Output of a DFT surrogate for possibly hypothetical materials:

ML-r2SCAN+U run on Mn6(PO4)4·H2O in Cc finished: hole effective mass mh* = 14.5 m₀
ML-r2SCAN+rVV10 run on Cs3Sn2PaS6 in C2/m finished: hole effective mass mh* = 0.83 m₀